Predictions of a model fitted to DFT for possibly hypothetical materials (not calculations)

When SmPdSn (Pnma) is calculated with ML-r²SCAN, the G is 38.5 GPa.